Estimates, from a fitted model

Columns: ML-estimated thermal expansion coefficient [10⁻⁶ K⁻¹]; ML-estimated heat of formation [eV atom⁻¹]
In0.95Bi0.05: 26 -0.03
As2Sc6Se (C2/m): 13 -1.20
tetragonal ZrBr4 (zirconium tetrabromide) (P42/m, tetragonal): 29 -1.58
GaCu5: 17 -0.08
RbSn4: 21 -0.21
Zr2CuO: 10 -1.49
Ga2O2.85S0.15: 6.9 -2.22
As0.85P0.15: 16 0.01
PtSi2: 10 -0.44
CoGeF4: 17 -2.21
Ag3SbO4: 13 -0.80
Rb4Zn3F10: 18 -2.88
Zr2TlN: 9 -1.13
PrHO: 12 -2.39
Ti0.96Ga0.04: 9 -0.07
HfO0.0484C0.9186: 7.4 -1.17
Ge0.4Pb0.6: 7.9 0.15
Cl3Br: 48 -0.15
MnC2: 10 0.30
Nd6Bi2Cl2O11: 13 -3.00
Pb0.82In0.18Se: 19 -0.50
EuTm4InO9: 7.5 -3.57
Ba4YGa3O10: 10 -2.90
CdLi2Na2Sb2: 25 -0.53